Machine-learning estimates, not calculations

- YB$_2$ (10$\bar{1}$1) [P6/mmm] on Cs$_2$P$_3$ (001) [Fmmm]: ML-r2SCAN+rVV10 (remark: this method failed a lab check: work of separation) work of separation 0.4 J/m²
- Li (110) [Im$\bar{3}$m] on K$_3$As (0001) [P6$_3$/mmc]: ML-r2SCAN+rVV10 (remark: this method failed a lab check: work of separation) work of separation 0.5 J/m²
- YSb (100) [Fm$\bar{3}$m] on BaHI (001) [P4/nmm]: ML-r2SCAN+rVV10 (remark: this method failed a lab check: work of separation) work of separation 0.2 J/m²
- Al (111) [Fm$\bar{3}$m] on Zr$_5$Te$_4$ (110) [I4/m]: ML-r2SCAN+rVV10 work of separation 1.2 J/m²
- CuAu (101)/Mo-ended SrMoO$_3$ (001): ML-r2SCAN+rVV10 (remark: this method has passed no lab check, and failed one on pairs that react) work of separation 1.7 J/m²
- Ta(110) on BaO(001) (rock salt structure): ML-r2SCAN+rVV10 (remark: this method failed a lab check: a work of adhesion's change between two substrates) work of separation 1.5 J/m²
- Os (0001) [P6$_3$/mmc] on Y$_2$C$_3$ (110) [I$\bar{4}$3d]: ML-r2SCAN+rVV10 work of separation 2.9 J/m²
- ZrSi (010) [Cmcm] on Rb$_3$AuO (110) [Pm$\bar{3}$m]: ML-r2SCAN+rVV10 (remark: this method failed a lab check: work of separation) work of separation 0.4 J/m²